Values estimated by a neural network for known or invented materials

With ML-r2SCAN, quasi-harmonic to first order, we obtain for Cs2HgZnF6 (space group No. 225) a r2SCAN-calculated average linear thermal expansivity at T = 300 K of 17.0 10⁻⁶/K.
With ML-r²SCAN, we obtain for the (201) AlHf3N5 surface (space group No. 12) (from the bulk band edges) an E_vac − E_VBM of 5.17 eV.
Calculations on amorphous Ge34Te32Se34 with ML-r2SCAN+D3 (remark: a learned potential made the glass) yield a per-atom formation energy of -0.06 eV per atom.
With ML-r²SCAN, we obtain for the (100) surface of Ba3Sr3Y4Sc4Bi8 (space group P42/mmc) a work function Φ of 3.03 eV.
Calculations on amorphous Ge34S66 with ML-r2SCAN+D3 (remark: a learned potential made the glass) yield a per-atom formation energy of -0.27 eV per atom.
Calculations on MgY on Si(111) with ML-r2SCAN with HSE06 band edges (remark: this method failed a lab check) yield an n-type barrier height of 0.26 eV.
Calculations on P25O32 (space group No. 1) with ML-r2SCAN+U yield a shear elastic modulus of 11.3 GPa.
With ML-r²SCAN, we obtain for a neutral rhenium vacancy (V_Re) in Cs3ReO5 (space group No. 19) (Re-rich limit) an E_f of 9.64 eV.
With ML-r²SCAN, we obtain for the (010) Sr3VSb3 surface (space group No. 12) a γ_surf of 0.60 J/m².
With ML-r2SCAN on a learned potential's paths, we obtain for Ca migration by the vacancy mechanism in Ca4NdO(BO3)3 (space group Cm) (charge: 2, path: the easiest) a migration energy of 0.96 eV.
Calculations on CoFeSe3 (space group C2/c) with ML-r2SCAN+rVV10 yield a shear elastic modulus of 34.0 GPa.
Calculations on Gd2Mn4Sn3Sb4S18 (space group P-1) with ML-r²SCAN yield an ε∞ of 9.6.
With ML-r2SCAN+rVV10, we obtain for Pm-3m MgAg(110) on F-43m GaAs(110) (remark: this method failed a lab check) a work of separation per unit area of 1.27 J/m².
Calculations on a neutral tellurium vacancy (V_Te) in RbY2CuTeSe3 (space group No. 63) (Te-rich limit) with ML-r2SCAN+rVV10 yield an E_f of 3.84 eV.
With ML-HSE, we obtain for the (311) Fr2MnFe(CN)6 surface (space group No. 225) (from the bulk band edges) an E_vac − E_VBM of 6.25 eV.
Calculations on ScAlNb2O8 (space group No. 164) with ML-r2SCAN+U yield an ε∞ of 3.62.